- RbLiGeF6 (P312): ML-r2SCAN shifted to the HSE06 gap Abbe no. 108
- SrP2F12 (C2221): ML-r2SCAN+rVV10 shifted to the HSE06 gap Abbe no. 128
- CuAgPtIBr7 (P21/c): ML-r2SCAN+rVV10 shifted to the HSE06 gap Abbe no. 6.5
- B3(AsO4)2 (P21/c): ML-r2SCAN+U shifted to the HSE06 gap Abbe no. 45.0